Approximate values from a learned model for real and hypothetical materials (not first-principles results)

Ca6Fe7O16 (I-43d), neutral O vacancy, O-rich
functional: ML-DFT-r2SCAN
formation energy: 3.7 eV

orthorhombic VIr (No. 51), neutral missing vanadium atom (Va(V)), μ_V at the V-rich limit
functional: ML-DFT-r2SCAN
formation energy: 2.8 eV

orthorhombic Ti6Ga5 (No. 72), neutral missing Ti atom (V(Ti)), μ_Ti at the Ti-rich limit
functional: ML-DFT-r2SCAN
formation energy: 1.7 eV

triclinic BaSrCeBiO6 (No. 2), neutral missing Ce atom (V(Ce)), μ_Ce at the Ce-rich limit
functional: ML-DFT-r2SCAN
formation energy: 10.3 eV